Calculated results with some random noise added

c-Si, Ga in place of one Si atom next to a S atom occupying a Si site by approximate HSE06 => E_B (neutral) 2.08 eV
diamond, Be-on-C substitution directly beside substitutional O on the C site by approximate HSE06 => neutral complex dissociation energy 6.78 eV